Properties predicted by machine learning (not simulated directly).

Task: estimate the ML-r2SCAN+rVV10 result for amorphous Co56Zr44 oxynitride with 36% N (remark: a learned potential made the glass).
Answer: elastic modulus (E) 128 GPa

Q: What does ML-r2SCAN give for a (101) slab of CaB3GeN5 (P21)?
A: The surface energy σ is 1.46 J/m^2.

Q: What does ML-r2SCAN+rVV10 with HSE06 band edges give for BaSrTi2O6(100) [perovskite (110)] grown on MgS(100)?
A: The valence band offset Ev(BaSrTi2O6) − Ev(MgS) is -1.87 eV.

Task: estimate the ML-r2SCAN result for IrGa2Al6 (P-62m).
Answer: predicted bandgap 0.00 eV